Learned estimates of DFT results.

[ML-HSE06] (011)-oriented ReNaO₄ surface [Pnma], from the bulk band edges: valence band maximum below the vacuum level = 8.51 eV
[ML-HSE06] (110)-oriented MgGeN₂ surface [I4̄2d], from the bulk band edges: valence band maximum below the vacuum level = 6.35 eV